Estimates for ideal, clean interfaces

Crystal & Theory & Remark & Work of separation [J/m²] \\
\hline
Pt (111)/TiSi (001) interface & ML-r²SCAN+rVV10 & this method has passed no lab check, and failed one on pairs that react & 4.68 \\
fcc Au (100) on rhombohedral AgInO2 (01-12) & ML-r²SCAN+rVV10 & this method failed a lab check: work of separation & 1.26 \\
Im-3m Cr(100) on P21/m TaS3(10-2) & ML-r²SCAN+rVV10 & - & 2.32 \\
Pm-3m TiRu(100) on Fddd Sc2Se3(001) & ML-r²SCAN+rVV10 & this method failed a lab check: work of separation & 1.83 \\
hexagonal Na3P (10-10) on rhombohedral Fe2O3 (0001) & ML-r²SCAN+rVV10 & - & 2.25 \\
Pm-3m CoAl(110) on F-43m SiGe(110) & ML-r²SCAN+rVV10 & this method failed a lab check: work of separation & 3.04 \\
hexagonal Tb (0001) on orthorhombic Nb2C (100) & ML-r²SCAN+rVV10 & - & 3.72 \\
P4132 Nb3Al2C(100) on I4/mmm OsAl2(001) & ML-r²SCAN+rVV10 & this method failed a lab check: work of separation & 3.73 \\
tetragonal HfSiS (001) on hexagonal AlB2 (0001) & ML-r²SCAN+rVV10 & - & 0.82 \\
I4/mmm HfH2(101) on P63/m Nb3S4(10-10) & ML-r²SCAN+rVV10 & - & 1.45 \\
orthorhombic PtGeSe (010) on orthorhombic CaCl2 (010) & ML-r²SCAN+rVV10 & - & 0.28 \\
monoclinic TiO (001) on hexagonal Be (0001) & ML-r²SCAN+rVV10 & - & 2.44 \\
Au (001)/C-ended Ti3AlC (001) interface & ML-r²SCAN+rVV10 & this method has passed no lab check, and failed one on pairs that react & 2.75 \\
monoclinic Nb2Se3 (10-1) on bcc Li (110) & ML-r²SCAN+rVV10 & - & 1.69 \\
cubic HfC (100) on bcc Ta (111) & ML-r²SCAN+rVV10 & - & 3.63 \\
orthorhombic BaMgF4 (010) on orthorhombic Sb2Se3 (101) & ML-r²SCAN+rVV10 & - & 0.2 \\